# Neural-network predictions for materials that may not exist

CdK6Cl8 (space group R-3) / ML-r²SCAN+rVV10 / mean electron mass 0.6 m_e